Learned estimates of DFT results for materials that may not exist (not calculations).

We ran ML-r²SCAN on cubic Eu$_2$Ca$_6$Pt [Fm$\bar{3}$m, no. 225] (remark: probably metallic, and in good metals electrons carry most of the heat) and found that its lower limit of lattice thermal conductivity is 0.310 W/(m·K).
We ran ML-r²SCAN on orthorhombic CeIrAl [Pnma, no. 62] (remark: probably metallic, and in good metals electrons carry most of the heat) and found that its lower limit of lattice thermal conductivity is 0.594 W/(m·K).
When TiIn8NiC [P-421m] is calculated with ML-r²SCAN (remark: probably metallic, and in good metals electrons carry most of the heat), the lower limit of lattice thermal conductivity is 0.538 W/(m·K).
When hexagonal ScRhIn [P$\bar{6}$2m, no. 189] is calculated with ML-r²SCAN (remark: probably metallic, and in good metals electrons carry most of the heat), the lower limit of lattice thermal conductivity is 0.671 W/(m·K).
We ran ML-r²SCAN on tetragonal YRuAl$_2$Ga [P4/nmm, no. 129] (remark: probably metallic, and in good metals electrons carry most of the heat) and found that its lower limit of lattice thermal conductivity is 0.92 W/(m·K).
When monoclinic Sr$_2$Mg$_3$BeO$_6$ [C2, no. 5] is calculated with ML-r²SCAN, the lower limit of lattice thermal conductivity is 1.53 W/(m·K).
We ran ML-r²SCAN on hexagonal Ta$_3$VNi$_{24}$Ru$_4$ [P6$_3$mc, no. 186] (remark: probably metallic, and in good metals electrons carry most of the heat) and found that its lower limit of lattice thermal conductivity is 1.32 W/(m·K).
When monoclinic InTe$_2$PbSe$_2$ [Cm, no. 8] is calculated with ML-r2SCAN+rVV10, the lower limit of lattice thermal conductivity is 0.306 W/(m·K).
We ran ML-r²SCAN on tetragonal Nb$_7$TeMo$_4$Rh$_{10}$ [P4/mmm, no. 123] (remark: probably metallic, and in good metals electrons carry most of the heat) and found that its lower limit of lattice thermal conductivity is 1.06 W/(m·K).
We ran ML-r²SCAN on orthorhombic HfNi$_5$ [Cmmm, no. 65] (remark: probably metallic, and in good metals electrons carry most of the heat) and found that its lower limit of lattice thermal conductivity is 1.19 W/(m·K).
We ran ML-r²SCAN on orthorhombic Sc$_3$Al$_2$RhGe$_3$ [Amm2, no. 38] (remark: probably metallic, and in good metals electrons carry most of the heat) and found that its lower limit of lattice thermal conductivity is 1.13 W/(m·K).
When hexagonal Zr$_6$AuP$_2$ [P$\bar{6}$2m, no. 189] is calculated with ML-r²SCAN (remark: probably metallic, and in good metals electrons carry most of the heat), the lower limit of lattice thermal conductivity is 0.88 W/(m·K).
We ran ML-r²SCAN on rhombohedral Sc$_{10}$Al$_4$Ga$_2$IrPd [R$\bar{3}$m, no. 166] (remark: probably metallic, and in good metals electrons carry most of the heat) and found that its lower limit of lattice thermal conductivity is 0.89 W/(m·K).
We ran ML-r²SCAN on hexagonal YV$_5$ [P6/mmm, no. 191] (remark: probably metallic, and in good metals electrons carry most of the heat) and found that its lower limit of lattice thermal conductivity is 0.85 W/(m·K).
When trigonal ScSbTeO$_6$ [P$\bar{3}$1c, no. 163] is calculated with ML-r2SCAN+U, the lower limit of lattice thermal conductivity is 1.39 W/(m·K).
When triclinic Sc$_9$Mn$_3$Ga$_{12}$Ni$_2$Sn [P$\bar{1}$, no. 2] is calculated with ML-r²SCAN (remark: probably metallic, and in good metals electrons carry most of the heat), the lower limit of lattice thermal conductivity is 0.97 W/(m·K).
When hexagonal TiNb$_4$S$_8$ [P6$_3$/mmc, no. 194] is calculated with ML-r²SCAN (remark: probably metallic, and in good metals electrons carry most of the heat), the lower limit of lattice thermal conductivity is 1.07 W/(m·K).
We ran ML-r²SCAN on orthorhombic ZrFe$_2$CuAg$_2$Au$_{10}$ [Pmm2, no. 25] (remark: probably metallic, and in good metals electrons carry most of the heat) and found that its lower limit of lattice thermal conductivity is 0.550 W/(m·K).
When Ba2Li5CaNi6WO15 [P-1] is calculated with ML-r2SCAN+U, the lower limit of lattice thermal conductivity is 1.42 W/(m·K).
We ran ML-r²SCAN on tetragonal Ni$_{10}$Ir$_3$PdW [P4/mmm, no. 123] (remark: probably metallic, and in good metals electrons carry most of the heat) and found that its lower limit of lattice thermal conductivity is 1.17 W/(m·K).
When hexagonal SrPtIn$_9$ [P6$_3$/mmc, no. 194] is calculated with ML-r²SCAN (remark: probably metallic, and in good metals electrons carry most of the heat), the lower limit of lattice thermal conductivity is 0.320 W/(m·K).
We ran ML-r²SCAN on hexagonal Mg$_5$In$_{10}$Ag$_{11}$ [P6/mmm, no. 191] (remark: probably metallic, and in good metals electrons carry most of the heat) and found that its lower limit of lattice thermal conductivity is 0.493 W/(m·K).
When monoclinic PtCu$_3$Au [C2/c, no. 15] is calculated with ML-r²SCAN (remark: probably metallic, and in good metals electrons carry most of the heat), the lower limit of lattice thermal conductivity is 0.770 W/(m·K).
We ran ML-r²SCAN on cubic Y$_6$Ni$_{13}$Sn$_4$ [Im$\bar{3}$m, no. 229] (remark: probably metallic, and in good metals electrons carry most of the heat) and found that its lower limit of lattice thermal conductivity is 0.87 W/(m·K).
We ran ML-r²SCAN on ScMgZr [I4/mmm] (remark: probably metallic, and in good metals electrons carry most of the heat) and found that its lower limit of lattice thermal conductivity is 0.760 W/(m·K).
We ran ML-r²SCAN on PdAg2As4 [C2/m] (remark: probably metallic, and in good metals electrons carry most of the heat) and found that its lower limit of lattice thermal conductivity is 0.561 W/(m·K).
When tetragonal Y$_2$NiRuSi$_2$ [P$\bar{4}$m2, no. 115] is calculated with ML-r²SCAN (remark: probably metallic, and in good metals electrons carry most of the heat), the lower limit of lattice thermal conductivity is 0.98 W/(m·K).
When orthorhombic Nb$_5$Ru [Cmmm, no. 65] is calculated with ML-r²SCAN (remark: probably metallic, and in good metals electrons carry most of the heat), the lower limit of lattice thermal conductivity is 0.93 W/(m·K).
When tetragonal MgMoBi [I4/mmm, no. 139] is calculated with ML-r²SCAN (remark: probably metallic, and in good metals electrons carry most of the heat), the lower limit of lattice thermal conductivity is 0.524 W/(m·K).
When hexagonal Ca$_3$Au$_9$S$_4$F$_8$ [P$\bar{6}$2m, no. 189] is calculated with ML-r²SCAN (remark: probably metallic, and in good metals electrons carry most of the heat), the lower limit of lattice thermal conductivity is 0.479 W/(m·K).
We ran ML-r²SCAN on Ti5VCo4 [R-3m] (remark: probably metallic, and in good metals electrons carry most of the heat) and found that its lower limit of lattice thermal conductivity is 1.30 W/(m·K).
When monoclinic TiVCr$_2$As$_4$ [P2/m, no. 10] is calculated with ML-r²SCAN (remark: probably metallic, and in good metals electrons carry most of the heat), the lower limit of lattice thermal conductivity is 1.05 W/(m·K).